Estimates, from a fitted model

For each compound: ML-estimated Debye temperature [K]; ML-estimated compression modulus [gigapascals]; ML-estimated formation enthalpy [eV/atom]; ML-estimated melting point [K]; ML-estimated volume per atom [Å³]
TbGa2Pd5: 286 138 -0.82 1506 15.83
NiSbTe: 256 86 -0.28 1152 20.9
Au0.26Pd0.74Te2: 198 62 -0.24 966 24.7
TlCdAs: 149 37.4 -0.06 767 26.0
TmMo2: 272 157 -0.04 2135 19.19
Fe0.2Al0.8: 529 114 -0.24 1232 14.71
PrPdZn: 202 77 -0.69 1214 21.0
Pd0.63Rh0.37: 358 215 0.03 1840 14.35